Q: What does ML-r2SCAN+rVV10 give for BL Ni2AsTe2 (remark: this method failed a lab check)?
A: The ideal work of separation is 0.38 J/m^2.